According to ML-r2SCANh, BiInTeO6 [P321] has a static dielectric constant of 22.
According to ML-r2SCAN, Sr2HCl2F [P4/nmm] has an electron effective mass of 0.7 m_e.
At the ML-r2SCAN level, the (116) face of Y2Sc2TiVRu3 [I4/mmm] shows a work function of 3.3 eV.
According to ML-r2SCAN+rVV10, Cd(0001) on a Ta-terminated Ta2B(001) substrate (remark: this method failed a lab check) has a work of separation of 2.7 J/m².
At the ML-r2SCAN level, Ru-doped Au at 450 K shows a free energy of segregation to grain boundaries of -0.1 eV.
At the ML-r2SCAN level, Pd3In on amorphous ZrO2 (remark: a learned potential made the glass) shows a unrelaxed work of separation of 0.9 J/m².
At the ML-r2SCAN level, Pr2Tl6GeTe6S [Pbcn] shows a shear modulus of 13 GPa.
According to ML-r2SCAN with HSE06's shift, amorphous Sr60Zr32La8 oxide (remark: a learned potential made the glass; this method failed a lab check) has an estimated Tauc gap of 4.9 eV.
According to ML-r2SCAN, amorphous SiO2/HfO2 with an oxide layer of 50% In and 50% Ti (remark: a learned potential made the glass; this method failed a lab check; the HfO2 is largely crystalline) has a threshold shift of -0.09 V.
At the ML-r2SCAN level, the (0001) surface of NiSb [P63/mmc] shows a surface energy of 1.3 J/m2.
According to ML-r2SCAN, the (201) face of Ca2Pd2Ge [P4/mbm] has a work function of 3.2 eV.
At the ML-r2SCAN level, Mn2Fe2Rh5Hg3 [Cmme] shows a plasma frequency of 3.5 eV.
According to ML-r2SCAN, SrLi5Y7AlAg4 [P4/mmm] has an estimated band gap of 0.0 eV.
At the ML-r2SCAN level, CaRuGa [P4/nmm] shows a bulk modulus of 56 GPa.
At the ML-r2SCAN level, Rb5AlSn2 [P21/m] shows a hole mass of 2.4 m_e.
At the ML-r2SCAN+rVV10 with HSE06 band edges level, the BaPdS2(110) (Cmcm)/PtS2(0001) (P-3m1) interface shows a valence offset (film less substrate) of 0.3 eV.